Mo₂Ca₃Sr₃N₈ (P2₁2₁2₁) | ML-r²SCAN shifted to the HSE06 gap | efficiency of an ideal solar cell 0.5 μm thick by direct absorption 1.6 %
ScBiY₂O₆ (R-3) | ML-r²SCAN shifted to the HSE06 gap | efficiency of an ideal solar cell 0.5 μm thick by direct absorption 0.0 %
WZnO₃ (Fddd) | ML-r²SCAN+U shifted to the HSE06 gap | efficiency of an ideal solar cell 0.5 μm thick by direct absorption 21.6 %
Ba₄Po₂Cd₄B₁₄O₃₁ (P1) | ML-r²SCAN shifted to the HSE06 gap | efficiency of an ideal solar cell 0.5 μm thick by direct absorption 7.6 %
Bi₃PS₃ (P2₁/m) | ML-r²SCAN+rVV10 shifted to the HSE06 gap | efficiency of an ideal solar cell 0.5 μm thick by direct absorption 21.2 %
BeK₂I₄ (P2₁/m) | ML-r²SCAN+rVV10 shifted to the HSE06 gap | efficiency of an ideal solar cell 0.5 μm thick by direct absorption 0.0 %
F₅H₇As₃ (P2₁2₁2₁) | ML-r²SCAN+rVV10 shifted to the HSE06 gap | efficiency of an ideal solar cell 0.5 μm thick by direct absorption 0.0 %
La₂H₃P₃O₉ (Pnma) | ML-r²SCAN shifted to the HSE06 gap | efficiency of an ideal solar cell 0.5 μm thick by direct absorption 0.0 %
SrAsO₃ (P-1) | ML-r²SCAN+U shifted to the HSE06 gap | efficiency of an ideal solar cell 0.5 μm thick by direct absorption 0.0 %
Na5CoF8 (Cmmm) | ML-r²SCAN shifted to the HSE06 gap | efficiency of an ideal solar cell 0.5 μm thick by direct absorption 0.0 %
Fe₅Ga₄Cd₃Mg₃S₁₉ (Cc) | ML-r²SCAN shifted to the HSE06 gap | efficiency of an ideal solar cell 0.5 μm thick by direct absorption 14.9 %
SnBaSO₆ (P-31c) | ML-r²SCAN shifted to the HSE06 gap | efficiency of an ideal solar cell 0.5 μm thick by direct absorption 0.0 %
ZnCs₂BrCl₃ (Immm) | ML-r²SCAN+rVV10 shifted to the HSE06 gap | efficiency of an ideal solar cell 0.5 μm thick by direct absorption 0.0 %
Sr2(OH)2BrI (P3m1) | ML-r²SCAN shifted to the HSE06 gap | efficiency of an ideal solar cell 0.5 μm thick by direct absorption 0.1 %
AgZnAsS3 (Cc) | ML-r²SCAN shifted to the HSE06 gap | efficiency of an ideal solar cell 0.5 μm thick by direct absorption 5.2 %
monoclinic HfF₄ | ML-r²SCAN+rVV10 shifted to the HSE06 gap | efficiency of an ideal solar cell 0.5 μm thick by direct absorption 0.0 %